Machine-learning estimates for materials that may not exist (not first-principles results).

compound & symmetry & system & theory & surface energy per unit area [J/m2] \\
\hline
Pd14GaSi & P4/mmm & (100) surface & ML-PBEsol & 1.79 \\
Ti₄MoIr₃ & I4/mmm, No. 139 & (100)-oriented surface & ML-r2SCAN & 2.45 \\